Learned estimates of DFT results for real and hypothetical materials

[ML-DFT-HSE06] C6H6Br3N in P21/m, C vacancy (remark: further charges may be stable): transition level below conduction band (0/-1) = 1.3 eV
[ML-DFT-r2SCAN] Sc2CoGa intermetallic in Fm-3m, No. 225: density = 5.3 g/cm³